intermetallic ReRu<sub>3</sub> (P6<sub>3</sub>/mmc) was studied in ML-DFT-r2SCAN, where its reflectance at a wavelength of 550 nm equals 63 %.
Within ML-r²SCAN shifted to the HSE06 gap + spin-orbit coupling, the calcium lead iodide Ca<sub>2</sub>PbI<sub>6</sub> (R-3m) is found to have a long-wavelength birefringence of 0.06.
Within ML-r²SCAN + spin-orbit coupling, the indium gallium aluminum antimonide InGa<sub>2</sub>AlSb<sub>4</sub> (P-42m) is found to have a spin-splitting coefficient α<sub>VB</sub> of 0.135 eV Å.
the strontium hafnium oxide SrHf<sub>2</sub>O<sub>5</sub> (Amm2) was studied in ML-DFT-r2SCAN, where its maximum phonon frequency equals 816 cm^-1.
Within ML-DFT-r2SCAN, intermetallic Fe<sub>2</sub>Li<sub>3</sub>Zn (P4/mmm) is found to have an elastic stiffness C66 of 39 GPa.
The point defect Al<sub>Ge</sub> in AgCuHgGeS<sub>4</sub> (I-4) (in the growth that favours it most) was studied in ML-r²SCAN with HSE06 band edges (remark: further charges may be stable), where its defect formation energy at the valence band maximum (q = 0) equals 1.1 eV.
The point defect Ce<sub>In</sub> in ordered In<sub>0.25</sub>Al<sub>0.75</sub>Sb (P-43m) (in the growth that favours it most) was studied in ML-r²SCAN+rVV10 with HSE06 band edges (remark: further charges may be stable), where its defect formation energy at the valence band maximum (q = +2) equals 2.9 eV.
the rhodium molybdenum silicide RhMoSi (F-43m) was studied in ML-DFT-r2SCAN, where its energy of the lowest non-ferromagnetic order relative to the ferromagnetic state equals 23 meV per magnetic atom.
intermetallic Ta<sub>2</sub>Rh<sub>5</sub>Ir (Pbam) was studied in ML-DFT-r2SCAN, where its reflectance at a wavelength of 650 nm equals 55 %.
Mg(SiH5N3)6(BH4)2 (Pn-3m) was studied in ML-r²SCAN+rVV10, where its volume equals 9.0 Å³ per atom.
the cesium scandium neptunium selenide Cs<sub>2</sub>Sc<sub>2</sub>NpSe<sub>6</sub> (C2/m) was studied in ML-DFT-HSE06, where its predicted smallest direct gap equals 2.5 eV.
Ba2Sm4Sb3N2 (I4/mmm) was studied in ML-r²SCAN+rVV10, where its average interband dielectric loss factor ε″ over the 800–2500 nm band equals 3.
the strontium scandium fluoride SrSc<sub>2</sub>F<sub>8</sub> (P4/mmm) was studied in ML-DFT-r2SCAN, where its valence-band hole effective mass within the ab plane equals 3.0 mₑ.
Within ML-DFT-r2SCAN, ZnSc<sub>3</sub>In<sub>5</sub>SnO<sub>15</sub> (C2/m) is found to have a predicted smallest direct gap of 2.3 eV.
the yttrium manganese nitride Y<sub>4</sub>Mn<sub>3</sub>N (Pm-3m) was studied in ML-DFT-r2SCAN, where its density ρ equals 5.3 g cm⁻³.
Within ML-DFT-r2SCAN, the vanadium tungsten fluoride VWF<sub>4</sub> (P2<sub>1</sub>/c) is found to have a predicted volume deformation potential of the band gap a<sub>V</sub> of -0.4 eV.
Within ML-DFT-r2SCAN, intermetallic Zn<sub>6</sub>InNiPd (R-3m) is found to have an imaginary part of the dielectric function at 633 nm of 24.
Within ML-DFT-r2SCAN, the yttrium aluminum germanide Y<sub>3</sub>Al<sub>2</sub>Ge<sub>2</sub> (Immm) is found to have a reflectance at a wavelength of 650 nm of 47 %.
Within ML-DFT-r2SCAN, Mg16AlIn7Ni2Pt14 (P31m) is found to have an Im ε<sub>inter</sub> at ħω = 5 eV of 5.1.
Ba<sub>4</sub>CdFeW<sub>2</sub>O<sub>12</sub> (C2/m) was studied in ML-r²SCAN+U, where its energy of the lowest non-ferromagnetic order relative to the ferromagnetic state equals -2 meV per magnetic atom.
Within ML-DFT-r2SCAN, intermetallic CoPt<sub>5</sub> (P-62m) is found to have a log-log slope of magnetic moment versus volume of 0.4.
the bismuth sodium magnesium fluoride BiNaMgF<sub>6</sub> (P312) was studied in ML-r²SCAN + spin-orbit coupling, where its r2SCAN+SOC band gap equals 4.7 eV.
monoclinic UCa$_{2}$Rb$_{3}$Te$_{6}$ (C2/m, monoclinic) was studied in ML-r²SCAN+rVV10, where its net magnetic moment μ equals 0.00 Bohr magnetons per atom.
non-crystalline HfAlSiZrO<sub>x</sub>N<sub>y</sub> (Hf:Al:Si:Zr = 46:24:16:14, O:N = 47:53) was studied in ML-r²SCAN+rVV10 (remark: a learned potential made the glass), where its average bond distance equals 2.04 Å.